ordered Sr₀.₅Ca₀.₅As in P6̄2m by ML-r2SCAN+rVV10 -> width of the photon-energy range with hyperbolic dispersion 0.001 eV
C₁₀H₁₂La₂O₁₆ in P2₁/c by ML-r2SCAN+rVV10 shifted to the HSE06 gap -> Δn at 589 nm 0.097